InCaBr₅ (space group C2/c) was studied in ML-DFT-HSE06, where its optical dielectric constant equals 3.21. ZnLi₂Cl₄ (space group P312) was studied in ML-DFT-HSE06, where its optical dielectric constant equals 2.74. CsH₂AsO₄ (space group P1̄) was studied in ML-DFT-HSE06, where its optical dielectric constant equals 2.38. Within ML-DFT-HSE06, MgNa₂GeO₄ (space group Pc) is found to have an optical dielectric constant of 2.51. Within ML-DFT-r2SCAN, V₄Bi₂O₁₃ (space group Cmc2₁) is found to have an ε∞ (r2SCAN) of 5.37. Within ML-DFT-HSE06, Cu8HfSi3S12 (space group P1) is found to have an optical dielectric constant of 6.45. Si4As2O11 (space group P1) was studied in ML-DFT-r2SCAN, where its optical dielectric constant equals 2.57. Within ML-DFT-HSE06, Ac₃Sb₂Pt₂N₂O₁₆ (space group P3̄1c) is found to have an optical dielectric constant of 4.17. Within ML-r²SCAN+U and HSE06, HgZnCaF₆ (space group P4₂nm) is found to have an optical dielectric constant of 2.34. FeSc₇Ba₈O₂₀ (space group P3̄) was studied in ML-DFT-HSE06, where its optical dielectric constant equals 3.96. Within ML-DFT-r2SCAN, Y₂Sr₂O₅ (space group P2₁/m) is found to have an optical dielectric constant of 3.60. Ca₂Ge₃O₈ (space group C2/m) was studied in ML-DFT-HSE06, where its optical dielectric constant equals 3.29. Within ML-DFT-r2SCAN, InCd₂SbSe₂ (space group Pmn2₁) is found to have an ε∞ (r2SCAN) of 9.0. MoSr₂O₅ (space group C2/m) was studied in ML-DFT-r2SCAN, where its optical dielectric constant equals 3.20. TiMgAg₂Te₄ (space group P4/ncc) was studied in ML-DFT-r2SCAN, where its ε∞ (r2SCAN) equals 7.60. Within ML-DFT-r2SCAN, ErRbS₂ (space group P6₃/mmc) is found to have an ε∞ (r2SCAN) of 4.46. Within ML-DFT-HSE06, GaInHgSe₂S₂ (space group C2) is found to have an optical dielectric constant of 6.40. Within ML-DFT-r2SCAN, ZrPbO₄ (space group I4₁/a) is found to have an optical dielectric constant of 6.03. Within ML-DFT-HSE06, SiHPO4 (space group P21/c) is found to have an optical dielectric constant of 2.32. CoAsP (space group P21/c) was studied in ML-DFT-r2SCAN, where its optical dielectric constant equals 24.3. AsSeBr4 (space group P1) was studied in ML-r²SCAN+U+rVV10 and HSE06, where its optical dielectric constant equals 4.74. ErSeF (space group P4/nmm) was studied in ML-DFT-HSE06, where its optical dielectric constant equals 5.89. Within ML-DFT-HSE06, AlIn₂Na₃Te₆ (space group I4̄2d) is found to have an optical dielectric constant of 5.90. Within ML-DFT-HSE06, Be2SnZrN4 (space group I-4) is found to have an optical dielectric constant of 5.85. Ga₂Ba₃Sb₄ (space group Pnma) was studied in ML-HSEsol, where its optical dielectric constant equals 11.6. NiSrF₄ (space group Cmmm) was studied in ML-DFT-HSE06, where its optical dielectric constant equals 2.15. BiScO₃ (space group C2/c) was studied in ML-DFT-HSE06, where its optical dielectric constant equals 4.84. Ba₂SiBiTeSe₂ (space group P1̄) was studied in ML-r²SCAN and r²SCAN+rVV10, where its optical dielectric constant equals 7.17. SmZnSi2AsO5 (space group R-3m) was studied in ML-DFT-r2SCAN, where its ε∞ (r2SCAN) equals 4.43. BaMg2Si2O7 (space group Pnma) was studied in ML-r²SCANh, where its optical dielectric constant equals 2.61. W₃Ti₅Li₂O₂₀ (space group Pnc2) was studied in ML-r²SCANh, where its optical dielectric constant equals 4.94. AgCuI₃O₉ (space group P1̄) was studied in ML-DFT-HSE06, where its optical dielectric constant equals 3.91.